Predictions of a model fitted to DFT for materials that may not exist (not simulated directly):

Calculations on orthorhombic AlCa₅ (space group Pnma, no. 62) with ML-r2SCAN yield a resistivity times mean free path of 41 ×10⁻¹⁶ Ω m².
With ML-r2SCAN, we obtain for triclinic Ga₄Pd₃Y₂Po (space group P1̄, no. 2) a resistivity times mean free path of 19 ×10⁻¹⁶ Ω m².